Estimates for ideal, clean interfaces

Crystal; Functional; Remark; Work of separation [J/m²]
rhombohedral LaCuO3(10-14) deposited on α-SrTa2O6(100); estimated r2SCAN+rVV10; this method failed a lab check: work of separation; 2.31
I4/mmm Sr2TiO4(001) on P4/nmm BaHBr(001); estimated r2SCAN+rVV10; -; 0.27